{"compound": "Ca (111)–Ta₃N₅ (110) (pseudobrookite type) interface", "method": "ML-r2SCAN+rVV10", "remark": "this method failed a lab check", "separation work [J/m^2]": 1.91}
{"compound": "delafossite PtCoO₂ (0001) contact on tetragonal ZrO₂ (101), lattice match 2", "method": "ML-r2SCAN+rVV10 with HSE06 band edges", "remark": "this method failed a lab check", "electron Schottky barrier [eV]": 2.44}
{"compound": "Al₃Ba₇Si₄", "space_group": "No. 12", "system": "(311̄) surface", "method": "ML-RPBE", "chlorine adsorption energy calculated with the RPBE functional [eV]": -2.63}
{"compound": "Mg₂HfPd₃", "space_group": "No. 123", "method": "ML-r²SCAN", "predicted bandgap energy [eV]": 0.00}
{"compound": "NbHfAlSi₂", "space_group": "No. 44", "method": "ML-r²SCAN", "predicted bandgap energy [eV]": 0.00}
{"compound": "Cs₂YNp₃Ag₂S₈", "space_group": "No. 166", "method": "ML-r2SCAN+rVV10", "hole effective mass m_p* [mₑ]": 1.39}
{"compound": "GaGe₃N₅", "space_group": "No. 176", "system": "point defect V_N", "method": "ML-r2SCAN with HSE06 band edges", "remark": "further charges may be stable", "ε(0/+1) − E_v [eV]": 2.31}
{"compound": "Ga₄GeP₂Te", "space_group": "No. 121", "method": "ML-r2SCAN+rVV10", "directionally averaged lattice thermal conductivity κ_l at room temperature for a monoisotopic composition (Peierls–Boltzmann equation, r2SCAN) [W/(m·K)]": 20.0}
{"compound": "Hf₄Mg₃Ti₃AlN₉", "space_group": "No. 166", "method": "ML-PBEsol", "formation energy [eV atom⁻¹]": -1.59}
{"compound": "ZnTaMo₃O₈", "space_group": "No. 4", "system": "(201̄) surface", "method": "ML-r2SCAN+U", "ionisation energy [eV]": 4.87}
{"compound": "K4OAtBr", "space_group": "I4mm", "method": "ML-r2SCAN+rVV10", "hole effective mass m_p* [mₑ]": 1.84}
{"compound": "YLuBi₄Os₂O₁₄", "space_group": "No. 1", "method": "ML-r²SCAN", "clamped-ion permittivity ε_∞ computed with the r2SCAN functional": 7.47}
{"compound": "Cu₂GaTlTe₄", "space_group": "No. 82", "method": "ML-HSE06+D3", "predicted bandgap energy [eV]": 0.50}
{"compound": "Pd₅VNi₄", "space_group": "No. 83", "system": "(111) surface", "method": "ML-r²SCAN", "workfunction [eV]": 4.52}
{"compound": "BaSrTaN3", "space_group": "P-1", "system": "Ta vacancy", "method": "ML-r2SCAN with HSE06 band edges", "remark": "further charges may be stable", "ε(0/+1) − E_v [eV]": 1.68}
{"compound": "Rb₂Cd₂Po₂S", "space_group": "No. 12", "method": "ML-r2SCAN+rVV10", "predicted bandgap energy [eV]": 1.28}